Within ML-r2SCAN+rVV10, amorphous Si16C18N19H47 (mass density 2.481 g cm⁻³) (remark: a learned potential made the glass) is found to have a Young's modulus of 183 GPa. amorphous Nb66Ga17Co9Ta8 oxide was studied in ML-r2SCAN+rVV10 (remark: a learned potential made the glass), where its Young's modulus equals 72 GPa. Within ML-r2SCAN+rVV10, amorphous Y68B20Al12 oxide (remark: a learned potential made the glass) is found to have a Young's modulus of 108 GPa. amorphous Fe82P12Co6 was studied in ML-DFT-r2SCAN (remark: a learned potential made the glass; the modulus is about 15% above a fully relaxed glass's), where its Young's modulus equals 147 GPa. Within ML-r2SCAN+rVV10, amorphous Zn48Si28W24 oxide (remark: a learned potential made the glass) is found to have a Young's modulus of 58 GPa. Within ML-r2SCAN+rVV10, amorphous 46.7Al2O3-27.6La2O3-16.2Ga2O3-9.5TiO2 (mol%) (remark: a learned potential made the glass) is found to have a Young's modulus of 101 GPa. amorphous Si0.58Ca0.34Al0.08O1.061N0.373 was studied in ML-r2SCAN+rVV10 (remark: a learned potential made the glass), where its Young's modulus equals 98 GPa. Within ML-DFT-r2SCAN, amorphous Co68P22Zr10 (remark: a learned potential made the glass; the modulus is about 15% above a fully relaxed glass's) is found to have a Young's modulus of 164 GPa. Within ML-r2SCAN+rVV10, amorphous Ni76Zr24 oxide (remark: a learned potential made the glass) is found to have a Young's modulus of 116 GPa. amorphous Ni90Ta10 oxide was studied in ML-r2SCAN+rVV10 (remark: a learned potential made the glass), where its Young's modulus equals 106 GPa. Within ML-r2SCAN+rVV10, amorphous Nb26As13Se61 (remark: a learned potential made the glass) is found to have a Young's modulus of 30.7 GPa. Within ML-r2SCAN+rVV10, amorphous Sb35Ge14Te36S15 (remark: a learned potential made the glass) is found to have a Young's modulus of 23.3 GPa. amorphous Si0.7Al0.3O0.322N1.019 was studied in ML-r2SCAN+rVV10 (remark: a learned potential made the glass), where its Young's modulus equals 217 GPa. amorphous Te28Zr18Ag16Se38 was studied in ML-r2SCAN+rVV10 (remark: a learned potential made the glass), where its Young's modulus equals 33.3 GPa. amorphous Zr0.59Sc0.25Zn0.16O1.083N0.421 was studied in ML-r2SCAN+rVV10 (remark: a learned potential made the glass), where its Young's modulus equals 139 GPa. amorphous Al0.51Si0.49O0.909N0.557 was studied in ML-r2SCAN+rVV10 (remark: a learned potential made the glass), where its Young's modulus equals 167 GPa.